Output of a DFT surrogate for real and hypothetical materials (not simulated directly):

ML-DFT (r2SCAN) gives cubic Co2NiTa [Fm-3m] a daylight through a 10 nm film of 17.8 %.
ML-r2SCAN+rVV10 predicts that tetragonal Cu2GeInTe4 [I-42m] has a daylight through a 10 nm film of 45.7 %.
ML-DFT (r2SCAN) gives Ti4Ag4SbP7 [P6/mmm] a daylight through a 10 nm film of 25.9 %.
ML-DFT (r2SCAN) gives rhombohedral Fe6GaIr [R-3m] a daylight through a 10 nm film of 23.6 %.
ML-DFT (r2SCAN) predicts that tetragonal NP3Ta14Zn [I4mm] has a daylight through a 10 nm film of 19.4 %.
ML-DFT (r2SCAN) gives rhombohedral GaRh3Si2 [R-3m] a daylight through a 10 nm film of 26.6 %.
ML-DFT (r2SCAN) gives trigonal CaGa2LaPd2 [P-3m1] a daylight through a 10 nm film of 44.5 %.
ML-DFT (r2SCAN) gives orthorhombic OsSiTi [Ima2] a daylight through a 10 nm film of 15.5 %.
ML-DFT (r2SCAN) gives triclinic FeHfSi4Y3 [P-1] a daylight through a 10 nm film of 28.3 %.
ML-DFT (r2SCAN) predicts that rhombohedral Cu2Y2Zn [R-3m] has a daylight through a 10 nm film of 40.3 %.
ML-DFT (r2SCAN) predicts that cubic BeFe2Ti [Fm-3m] has a daylight through a 10 nm film of 24.4 %.
ML-DFT (r2SCAN) gives tetragonal CaCuGe2In [I-4m2] a daylight through a 10 nm film of 19.7 %.